Rb2NaTlCa4Re4O20 (Pmma) / ML-r²SCAN / E_form -2.28 eV atom⁻¹